Approximate values from a learned model for known or invented materials (not first-principles results).

Calculations on Sc6Ga2Co3Ni4 [P4/mmm] with ML-r2SCAN yield a K_0 of 114 GPa.
With ML-r²SCAN with HSE06's shift, we obtain for amorphous 52.7La2O3·29SiO2·18.3SnO2 (remark: a learned potential made the glass; this method failed a lab check) an estimated Tauc gap energy E_T of 4.88 eV.
Calculations on amorphous 37.9Al2O3·22.4La2O3·27.6TiO2·12.1Y2O3 with ML-r²SCAN with HSE06's shift (remark: a learned potential made the glass; this method failed a lab check) yield an estimated Tauc gap energy E_T of 4.69 eV.
Calculations on the (110) surface plane of Ag2BeGeSe4 [I-4] with ML-r²SCAN+rVV10 yield a surface energy γ of 0.61 J/m^2.
Calculations on Ba5Zn5Te2O8 [R3m] with ML-HSE06 with spin-orbit coupling where it matters, averaged at 300 K yield a direction-averaged hole mass from HSE06 of 0.83 m₀.
With ML-r²SCAN+rVV10, we obtain for CsAsSe3 [P2_1] a m_h* of 1.46 m₀.
Calculations on Sr2CaPr6Zn3O15 [I4/mcm] with ML-HSE06 yield an ε_inf of 4.08.
With ML-r2SCAN, we obtain for Fe4Co2Ir7 [Immm] a plasma frequency ω_p of 3.57 eV.
With ML-r²SCAN+rVV10, we obtain for C13H10Ag3As2PO5 [P-1] an average electron effective mass of 2.8 m₀.
With ML-r²SCAN+rVV10 with HSE06 band edges, we obtain for a Si2CN4(100) [Aea2]/WSe2(0001) [P6_3/mmc] heterostructure a valence band lineup (Si2CN4 measured from WSe2) of -2.14 eV.
With ML-r2SCAN, we obtain for the a-SiO2–crystalline Ti3AlN4 interface (remark: a learned potential made the glass; this method failed a lab check) an effective gate work function φ_m,eff of 3.40 eV.
With ML-HSE06, we obtain for Ca3MgTe4 [Cmmm] an estimated band gap of 2.36 eV.
Calculations on the (10-14) surface plane of ordered Hf0.5Zr0.5F [R-3m] with ML-RPBE yield a H adsorption energy (RPBE) of -0.49 eV.
Calculations on Sn_Bi in mullite-type Bi2Al4O9 (at the allowed chemical potentials that minimize its formation energy) with ML-r²SCAN with HSE06 band edges (remark: further charges may be stable) yield an energy of defect formation with the Fermi level at the gap centre of 1.52 eV.
Calculations on Li2Pd3P [P-3m1] with ML-r2SCAN yield a ρ(300 K) of 30.4 μΩ-cm.
Calculations on Sc2GeP [I41/amd] with ML-r2SCAN yield a ρ(300 K) of 28.9 μΩ-cm.